ML-r²SCAN gives crystalline Hf₃TaN₄ on top of amorphous Al₂O₃ (remark: a learned potential made the glass) a work of adhesion Wad for rigid separation of 0.98 J/m2.
ML-r²SCAN gives amorphous Ti88Y12 oxynitride with 11% N (remark: a learned potential made the glass) a static relative permittivity of 31.5.
ML-r²SCAN gives the (11-2) surface of LaAc4Pt4 (C2/m) a r2SCAN-calculated oxygen adsorption energy ΔE_O of -2.50 eV.
ML-r²SCAN gives amorphous Sn47In37Co16 oxide (remark: a learned potential made the glass) a static relative permittivity of 15.3.
an ML model of a learned potential predicts that glassy Ga–Si–Se–S (15 at.% Ga, 39 at.% Si, 38 at.% Se and 8 at.% S) has a specific mass of 3.59 g/cm^3.
ML-r²SCAN+U predicts that O₁₄P₅Tm (#15) has an electron effective mass m* of 0.53 m_0.
ML-r²SCAN predicts that crystalline Hf₃V on top of amorphous ZrO₂ (remark: a learned potential made the glass) has a work of adhesion Wad for rigid separation of 4.74 J/m2.
ML-r²SCAN+rVV10 predicts that NaAg5I6Br2 (I-4) has a plasma energy of 1.70 eV.
ML-r²SCAN+rVV10 gives the N₇Ni₂ZnZr₄ (017) surface (#71) a work function Φ of 3.88 eV.
ML-r²SCAN+rVV10 gives L12 HfIr₃(100)/hexagonal WSe₂(0001) (remark: this method failed a lab check) an ideal work of separation of 1.47 J/m2.
ML-r²SCAN gives Ba₄PdPt (#12) a room-temperature resistivity of 30.9 micro-ohm cm.
ML-r²SCAN predicts that Fe₂I₅Pb₄S₄ (#87) has a bulk modulus B0 of 20.9 GPa.